Estimates from a network trained on simulations for possibly hypothetical materials (not calculations):

Calculations on antimonene monolayer contacted by iridium(111) with ML-r2SCAN+rVV10 with HSE06 band edges (remark: this method failed a lab check) yield an n-type Schottky barrier of 0.98 eV.
With ML-HSE06, we obtain for a (110) slab of La$_3$CoO$_6$ in Cmc2$_1$, no. 36 (from the bulk band edges) an IP of 5.24 eV.
With ML-r2SCAN+rVV10, we obtain for Pb$_3$Mg$_2$S$_5$ in R$\bar{3}$m, no. 166 a formation energy of -1.01 eV/atom.
Calculations on Al0.1875Ga0.8125As0.4375P0.5625/Ge on Al0.25Ga0.75P(001) with ML-HSE06 + SOC (remark: this method failed a lab check) yield a conduction band discontinuity ΔE$_c$ (positive if higher in the second layer) of -0.16 eV.